These calculated values have been blurred a little, so none is exact.

Within the approximate r2SCAN+rVV10 with HSE06 band edges approximation, the φBp for a P-3m1 Ta2C (0001) contact to F-43m ErAuSn (110) (remark: this method failed a lab check: a barrier's change between two metals on one substrate; 4f levels left out) takes the value -0.02 eV.
For La on Zr's site next to Mg on Zr's site in monoclinic ZrO2 (P21/c) (remark: the host may rearrange around La_Zr–Mg_Zr(0); the host may rearrange around La_Zr–Mg_Zr(-1)), the Ec − ε(0/-) expected from approximate DFT-HSE06 is about 4.22 eV.
For Si on Hf's site next to a vacancy of O in monoclinic HfO2 (P21/c) (remark: some electrons of Si_Hf–v_O(-4) may be the host's own), approximate DFT-HSE06 gives the metastable Ec − ε(3-/4-) as about 0.22 eV.
According to approximate HSE06 + SOC, the ΔEc (Ge0.90625Sn0.09375 relative to MgS0.8125Se0.1875) for the MgSe0.1875S0.8125/Sn0.09375Ge0.90625 heterojunction on Ge(110) (remark: this method failed a lab check: barrier for electrons) equals about -0.52 eV.
Applied to Cl as an interstitial at the interface of Ge on Si(001) (0.84×10¹⁴ per cm²) (remark: another sort of site lies lower), approximate DFT-r2SCAN gives the dopant segregation energy (interface minus Ge bulk) as -0.32 eV.
Turning to MoTe2/PtO2 bilayer, the approximate r2SCAN+rVV10 with HSE06 band edges ΔEc (MoTe2 relative to PtO2) amounts to about 0.78 eV.
Note that the approximate DFT-r2SCAN relative energy of the most stable configuration found at 4.3 Å separation (q = 0, closest pair set to zero) for a defect pair of F incorporated on the O sublattice and N incorporated on the O sublattice (F_{O}–N_{O}) in baddeleyite (ZrO2) is 0.18 eV.
Our approximate r2SCAN+rVV10 with HSE06 band edges estimate of the ΔEv (WTeSe relative to SnSe2) for SnSe2/WTeSe bilayer (remark: this method failed a lab check: barrier for holes) is 1.08 eV.
The predicted binding energy Eb (neutral defects, positive means attraction) for a defect pair of S incorporated on the As sublattice and a H interstitial (S_{As}–H_{i}) in CuAu-I ordered InGaAs2 (ordered mixed crystal), using approximate DFT-HSE06, is 0.1 eV.
The table lists the approximate DFT-HSE06 energy at the Al site in bulk In0.5Al0.5As relative to the main interface site for B in place of Al or In at the interface of In0.5Al0.5As on InP(001) (1.43×10¹⁴ per cm²) as about 0.1 eV.
In the case of a defect pair of Si incorporated on the As sublattice and a B vacancy defect (Si_{As}–Vac_{B}) in cubic BAs (F-43m), the binding energy Eb (neutral defects, positive means attraction) from approximate DFT-HSE06 is about 0.75 eV.
In approximate DFT-r2SCAN, the activation energy for diffusion associated with migration of the Ag_{Au}–Vac_{Au} pair in Au is about 1.05 eV.
Our approximate r2SCAN+rVV10 with HSE06 band edges estimate of the ΔEv (Mo0.75W0.25S2 relative to MoSeTe) for MoSeTe/W0.25Mo0.75S2 bilayer (remark: this method failed a lab check: barrier for holes) is -1.19 eV.
